crystal & space group & method & volume-normalised absorption cross-section of a small spherical particle in water over 700–1350 nm [μm²/μm³] \\
\hline
LaPtBiIn2 & P4/nmm & ML-r²SCAN & 4.95 \\